La13B6Mo10N19 (112) surface (space group I4/mmm, no. 139) | ML-r²SCAN | surface energy γ: 1.5 J m⁻²
RbAgSO4 (10-12) surface (space group P31c, no. 159) | ML-r²SCAN | surface energy γ: 0.3 J m⁻²
Au2TaMoO4 (space group Pccm), (132) surface | ML-r²SCAN | surface energy γ: 1.0 J m⁻²
V36Au12C25 (10-10) surface (space group P31m, no. 157) | ML-r²SCAN | surface energy γ: 2.1 J m⁻²
BaZn2O3 (space group Cmmm), (101) surface | ML-r²SCAN | surface energy γ: 0.8 J m⁻²
Ti2B3C (001) surface (space group Pmma, no. 51) | ML-r²SCAN | surface energy γ: 2.2 J m⁻²
ErIrGe (space group P63mc), (10-12) surface | ML-r²SCAN | surface energy γ: 1.4 J m⁻²
ScPt2Pb (001) surface (space group Pmma, no. 51) | ML-r²SCAN | surface energy γ: 0.3 J m⁻²
PbTe3 (113) surface (space group P4/mmm, no. 123) | ML-r²SCAN | surface energy γ: 0.2 J m⁻²
Te4Al5BiSb6As2 (32-3) surface (space group P1, no. 1) | ML-r²SCAN | surface energy γ: 0.4 J m⁻²
Ta7Co8AlGe8 (110) surface (space group F-43m, no. 216) | ML-r²SCAN | surface energy γ: 2.6 J m⁻²
Ti3InC (space group Pm-3m), (310) surface | ML-r²SCAN | surface energy γ: 2.4 J m⁻²